Calculated results with some random noise added

1. 4H-SiC, vacancy on the Si sublattice next to Mg on the Si sublattice: approximate HSE06 (remark: Mg_Si–v_Si(-3) can rearrange into a lower defect; Mg_Si–v_Si can rearrange into a lower defect; v_Si can rearrange into a lower defect) binding energy of the pair in charge state -3 -1.07 eV